Surrogate-model predictions

## orthorhombic Cr3C2(101) on zircon-type TaBO4(110)
ML-estimated r2SCAN+rVV10 results
remark: this method failed a lab check: work of separation
work of separation W_sep: 1.79 J/m2

## rhombohedral KYS2(0001) on spinel ZnAl2S4(111)
ML-estimated r2SCAN+rVV10 results
work of separation W_sep: 0.93 J/m2

## fcc Rh(110) on chalcopyrite CuAlTe2(110)
ML-estimated r2SCAN+rVV10 results
remark: this method failed a lab check: work of separation
work of separation W_sep: 2.53 J/m2

## rhombohedral NaBiO3(0001) on rock-salt KH(100)
ML-estimated r2SCAN+rVV10 results
work of separation W_sep: 0.57 J/m2

## Li(110) bonded to Pd-terminated PdCoO2(0001)
ML-estimated r2SCAN+rVV10 results
remark: this method has passed no lab check, and failed one on pairs that react
work of separation W_sep: 3.11 J/m2

## hexagonal Pd2Ge(10-10) on tetragonal TiAl3(001)
ML-estimated r2SCAN+rVV10 results
work of separation W_sep: 3.44 J/m2

## tetragonal Cu2HgSiTe4(001) on hexagonal KSnAs(10-10)
ML-estimated r2SCAN+rVV10 results
work of separation W_sep: 0.55 J/m2

## Nb(110) bonded to AlN(11−20)
ML-estimated r2SCAN+rVV10 results
remark: this method failed its lab check
work of separation W_sep: 2.56 J/m2

## half-Heusler NbFeSb(110) on rhombohedral BaTiF6(11-20)
ML-estimated r2SCAN+rVV10 results
work of separation W_sep: 0.48 J/m2

## Mg(0001) bonded to MgTiO3(10−14)
ML-estimated r2SCAN+rVV10 results
remark: this method failed a lab check: a work of adhesion's change between two substrates
work of separation W_sep: 0.9 J/m2

## rhombohedral Y2C(10-14) on cubic YbHg(111)
ML-estimated r2SCAN+rVV10 results
work of separation W_sep: 1.73 J/m2

## hcp Os(10-11) on hexagonal MgB2(10-11)
ML-estimated r2SCAN+rVV10 results
work of separation W_sep: 4.5 J/m2

## Fd-3m LuRh2(100) on Fd-3m Bi2Ir2O7(100)
ML-estimated r2SCAN+rVV10 results
work of separation W_sep: 4.54 J/m2

## tetragonal SnO(001) on orthorhombic InSbS3(001)
ML-estimated r2SCAN+rVV10 results
work of separation W_sep: 0.28 J/m2

## cubic CaS(100) on hexagonal K3P(0001)
ML-estimated r2SCAN+rVV10 results
work of separation W_sep: 0.3 J/m2

## hcp Os(10-10) on tetragonal Cu2HgSiTe4(110)
ML-estimated r2SCAN+rVV10 results
remark: this method failed a lab check: work of separation
work of separation W_sep: 2.2 J/m2

## trigonal Tm2O2S(01-11) on tetragonal XeIF7(001)
ML-estimated r2SCAN+rVV10 results
work of separation W_sep: 0.47 J/m2

## tetragonal Nb5Si3(101) on tetragonal RbAgO(101)
ML-estimated r2SCAN+rVV10 results
remark: this method failed a lab check: work of separation
work of separation W_sep: 2.05 J/m2

## orthorhombic YSi(001) on CrB-type TaB(010)
ML-estimated r2SCAN+rVV10 results
work of separation W_sep: 3.27 J/m2

## La(001) bonded to Nb2O5(100)
ML-estimated r2SCAN+rVV10 results
remark: this method failed a lab check: a work of adhesion's change between two substrates
work of separation W_sep: 2.56 J/m2

## α-Ga(001) on chalcopyrite CaGeN2(110)
ML-estimated r2SCAN+rVV10 results
remark: this method failed a lab check: work of separation
work of separation W_sep: 1.29 J/m2

## hexagonal Nb5N6(0001) on trigonal CaI2(0001)
ML-estimated r2SCAN+rVV10 results
remark: this method failed a lab check: work of separation
work of separation W_sep: 0.6 J/m2

## Fm-3m HgPo(110) on Pm-3m TaIr3(110)
ML-estimated r2SCAN+rVV10 results
work of separation W_sep: 2.96 J/m2

## R-3m KLaTe2(0001) on Fm-3m Rb2Se(111)
ML-estimated r2SCAN+rVV10 results
work of separation W_sep: 0.37 J/m2